Estimates, from a fitted model

# ML-estimated energy gap [electron-volts]; ML-estimated enthalpy of formation [eV/atom]; ML-estimated average volume per atom [Å³ per atom]; ML-estimated bulk modulus [GPa]
SrCu0.02Ag1.98SiSe4: 1.6 -0.9 24.7 45.0
Ag2CdSiSe4: 2.0 -0.43 25.0 52
Ba1.23Eu0.77GeSe4 (P21): 2.0 -1.6 29.9 33.3
Sr5Gd8Zn4O21: 4.8 -3.2 13.86 125
Ge2Sb2Se3S2: 1.2 -0.31 24.8 36.3
Y3AlIn4O12: 4.1 -2.9 12.98 167
Te0.1W0.9O3 (P21/c): 2.7 -2.1 13.21 54
Na0.4K0.6I: 5.6 -1.6 39.4 13.6
Cr0.96GeBi0.04Te3: 0.37 -0.28 27.6 33.9
CsZn4Ga4.9In0.1Te12: 1.7 -0.56 31.2 27.7
Cs2NbK0.1Cu0.9Se4: 2.2 -1.1 33.8 17.8
SiNb3.8Ta0.2Se8: 0.28 -0.9 21.1 78
Ga0.99In0.01P: 2.3 -0.52 20.4 86
CuSn0.48Sb0.52Se2: 1.0 -0.32 24.6 47.1
Pr2Se0.8Mo0.2O2: 2.0 -3.2 19.18 107
Li3Al3GeS8: 3.8 -1.3 20.2 37.2